Surrogate-model predictions

## Ag (100)/RuO<sub>2</sub> (110)
ML-r2SCAN+rVV10 results
work of separation W<sub>sep</sub>: 1.5 J m⁻²

## PdSi (011)/Nb<sub>2</sub>O<sub>5</sub> (100)
ML-r2SCAN+rVV10 results
remark: this method failed a lab check: work of separation
work of separation W<sub>sep</sub>: 1.1 J m⁻²

## WP<sub>2</sub> (010)/NiB (111)
ML-r2SCAN+rVV10 results
work of separation W<sub>sep</sub>: 1.6 J m⁻²

## P6/mmm SrPd5(0001) on Fm-3m Pb(111)
ML-r2SCAN+rVV10 results
work of separation W<sub>sep</sub>: 2.7 J m⁻²

## Fm-3m Yb(100) on P4/nmm NdOBr(001)
ML-r2SCAN+rVV10 results
remark: this method failed a lab check: work of separation
work of separation W<sub>sep</sub>: 0.6 J m⁻²

## SrHCl (001)/LiNbO<sub>2</sub> (0001)
ML-r2SCAN+rVV10 results
work of separation W<sub>sep</sub>: 0.3 J m⁻²

## Pm-3m YZn(110) on Pm-3m Ti3InN(110)
ML-r2SCAN+rVV10 results
work of separation W<sub>sep</sub>: 2.9 J m⁻²

## P63/mmc Mg(0001) on F-43m BP(111)B
ML-r2SCAN+rVV10 results
remark: this method failed a lab check: work of separation
work of separation W<sub>sep</sub>: 1.9 J m⁻²

## Pnnm CrB4(001) on P6/mmm La10Si8O3(10-10)
ML-r2SCAN+rVV10 results
work of separation W<sub>sep</sub>: 2.8 J m⁻²

## P63/mmc Os(10-11) on Pna21 ZnGeN2(100)
ML-r2SCAN+rVV10 results
remark: this method failed a lab check: work of separation
work of separation W<sub>sep</sub>: 3.3 J m⁻²

## Au (111)/Y<sub>3</sub>TaO<sub>7</sub> (100)
ML-r2SCAN+rVV10 results
remark: this method failed a lab check: work of separation
work of separation W<sub>sep</sub>: 0.7 J m⁻²

## Pd<sub>2</sub>Si (10-10)/V (111)
ML-r2SCAN+rVV10 results
work of separation W<sub>sep</sub>: 4.3 J m⁻²

## Ti<sub>3</sub>SiC<sub>2</sub> (10-12)/NaI (100)
ML-r2SCAN+rVV10 results
remark: this method failed a lab check: work of separation
work of separation W<sub>sep</sub>: 0.4 J m⁻²

## Ni<sub>3</sub>Ge (100)/LaRu<sub>2</sub> (100)
ML-r2SCAN+rVV10 results
work of separation W<sub>sep</sub>: 4 J m⁻²

## Cu (111)/HoTe (100)
ML-r2SCAN+rVV10 results
work of separation W<sub>sep</sub>: 1.7 J m⁻²

## Co<sub>2</sub>FeGa (100)/PdSb<sub>2</sub> (100)
ML-r2SCAN+rVV10 results
work of separation W<sub>sep</sub>: 2.5 J m⁻²

## SrHg (100)/SrN<sub>6</sub> (011)
ML-r2SCAN+rVV10 results
remark: this method failed a lab check: work of separation
work of separation W<sub>sep</sub>: 0.7 J m⁻²

## Fe (110)/LaRu<sub>2</sub> (110)
ML-r2SCAN+rVV10 results
work of separation W<sub>sep</sub>: 3.9 J m⁻²

## Cmcm ScSi(111) on I4/mmm Pt2Si(101)
ML-r2SCAN+rVV10 results
work of separation W<sub>sep</sub>: 2.7 J m⁻²

## Bi<sub>4</sub>Se<sub>3</sub> (0001)/ZnPtF<sub>6</sub> (01-12)
ML-r2SCAN+rVV10 results
remark: this method failed a lab check: work of separation
work of separation W<sub>sep</sub>: 0.6 J m⁻²

## TiSi (210)/AgTaF<sub>6</sub> (001)
ML-r2SCAN+rVV10 results
remark: this method failed a lab check: work of separation
work of separation W<sub>sep</sub>: 1.1 J m⁻²

## Fm-3m Pd(100) on Fm-3m Co2FeAl(110)
ML-r2SCAN+rVV10 results
work of separation W<sub>sep</sub>: 4.5 J m⁻²

## TeO<sub>2</sub> (101)/LaOCl (001)
ML-r2SCAN+rVV10 results
work of separation W<sub>sep</sub>: 0.3 J m⁻²

## ScTe (10-10)/RbHoS<sub>2</sub> (0001)
ML-r2SCAN+rVV10 results
remark: this method failed a lab check: work of separation
work of separation W<sub>sep</sub>: 0.3 J m⁻²

## Pm-3m Ba3SnO(100) on P21/c Ca3WO6(010)
ML-r2SCAN+rVV10 results
remark: this method failed a lab check: work of separation
work of separation W<sub>sep</sub>: 1.2 J m⁻²

## Nb<sub>5</sub>Si<sub>3</sub> (101)/Dy (10-10)
ML-r2SCAN+rVV10 results
work of separation W<sub>sep</sub>: 3.1 J m⁻²

## MgAl<sub>2</sub>O<sub>4</sub> (110)/AlAs (110)
ML-r2SCAN+rVV10 results
work of separation W<sub>sep</sub>: 1.6 J m⁻²

## rhombohedral BaSnF6(10-10) on X1-La2SiO5(100)
ML-r2SCAN+rVV10 results
work of separation W<sub>sep</sub>: 0.9 J m⁻²

## P63/mmc Mo2GaC(0001) on C2/c BiVO4(11-1)
ML-r2SCAN+rVV10 results
remark: this method failed a lab check: work of separation
work of separation W<sub>sep</sub>: 2.2 J m⁻²

## Co<sub>2</sub>FeAl (100)/FeNi (001)
ML-r2SCAN+rVV10 results
work of separation W<sub>sep</sub>: 4.9 J m⁻²

## Pt<sub>3</sub>Te<sub>4</sub> (0001)/CaSnF<sub>6</sub> (01-12)
ML-r2SCAN+rVV10 results
remark: this method failed a lab check: work of separation
work of separation W<sub>sep</sub>: 0.2 J m⁻²

## PdHg (111)/CuRhO<sub>2</sub> (01-12)
ML-r2SCAN+rVV10 results
remark: this method failed a lab check: work of separation
work of separation W<sub>sep</sub>: 1.6 J m⁻²